Sn2ZnBaF8 (P-1, No. 2)
functional: ML-r2SCAN+rVV10
rigidity modulus: 17.9 GPa

NaAg3O2 (Ibam)
functional: ML-DFT-r2SCAN
remark: without LO-TO splitting
top zone-centre optical mode: 505 cm-1

P42/mnm SnO2(100) on Fm-3m Mg2Si(111)
functional: ML-r2SCAN+rVV10
remark: this method failed a lab check
work of separation: 1.43 J/m^2

crystalline Tl on amorphous HfO2
functional: ML-DFT-r2SCAN
remark: a learned potential made the glass
ideal work of separation with unrelaxed surfaces: 0.26 J/m^2

SrZrO3/NaSbO3 heterostructure, strained to PbTiO3 (001)
functional: an ML model of a dielectric-dependent hybrid+SOC
remark: this method failed a lab check
valence band discontinuity ΔEv (positive if higher in SrZrO3): 0.32 eV

a-Si26.8Al10.9O46.7N15.6
functional: ML-r2SCAN with HSE06's shift
remark: a learned potential made the glass; this method failed a lab check
predicted optical band gap Eg from the Tauc plot: 5.71 eV

Sb(0001)/LaOBr(001) stack
functional: ML-r2SCAN+rVV10
remark: this method failed a lab check
work of separation: 0.21 J/m^2

NbCu3Te4 (P-43m, No. 215), point defect N_Te, growth conditions giving the lowest defect formation energy
functional: ML-r2SCAN+rVV10 with HSE06 band edges
remark: further charges may be stable
defect formation energy E^f for a mid-gap Fermi level: 2.19 eV

MgIn2S4(100)/orthorhombic perovskite BaTiO3(100) stack
functional: ML-r2SCAN+rVV10 with HSE06 band edges
valence band discontinuity ΔEv (positive if higher in MgIn2S4): 0.70 eV

Ca4ZnCu6Ge8Ru (P21, No. 4)
functional: ML-DFT-r2SCAN
heat of formation: -0.36 eV per atom

AlZn2GaZr2 (C2/m, No. 12)
functional: ML-DFT-PBEsol
heat of formation: -0.51 eV per atom

W2RhAlCa2Cs2O12 (P-1, No. 2)
functional: ML-r2SCAN+U
remark: without LO-TO splitting
top zone-centre optical mode: 919 cm-1

Ag3TeS (P-1, No. 2)
functional: ML-DFT-r2SCAN
predicted energy band gap: 0.00 eV

ThAu3Sc5 (P63/mcm, No. 193), neutral point defect V_Sc, at the Sc-rich extreme
functional: ML-DFT-r2SCAN
formation enthalpy: 1.66 eV

Ga2Cu6Ca (P4/mmm, No. 123)
functional: ML-DFT-r2SCAN
heat of formation: -0.16 eV per atom

La12MgGe4Pb (P-42m)
functional: ML-DFT-r2SCAN
rigidity modulus: 22.2 GPa

crystalline Tc3Pt–amorphous HfO2 interface
functional: ML-DFT-r2SCAN
remark: a learned potential made the glass; this method failed a lab check
effective work function: 4.43 eV

Al5Mg12Ba2 (R-3m, No. 166), pair of Al_Mg and Mg_Al antisite defects, charge: 0
functional: ML-DFT-r2SCAN
antisite pair formation energy (nearby sites): 0.01 eV

Au3Pd–amorphous Al2O3 interface
functional: ML-DFT-r2SCAN
remark: a learned potential made the glass; this method failed a lab check
effective work function: 5.13 eV

Ti3C2Cl2–1L-Bi2Se3 interface
functional: ML-r2SCAN+rVV10
work of separation without relaxation: 0.23 J/m^2

crystalline NbTa on amorphous Al2O3 with 4.5 O/nm² between them
functional: ML-DFT-r2SCAN
remark: a learned potential made the glass
ideal work of separation with unrelaxed surfaces: 2.19 J/m^2

Cs3CuWSeS4 (P21/m)
functional: ML-DFT-r2SCAN
predicted energy band gap: 1.05 eV

SrO2 (Pna21, No. 33)
functional: an ML model of an optimally tuned hybrid with spin-orbit coupling
predicted energy band gap: 7.04 eV

AuCu/Si(110)
functional: ML-r2SCAN with HSE06 band edges
remark: this method failed a lab check
φBn: 0.66 eV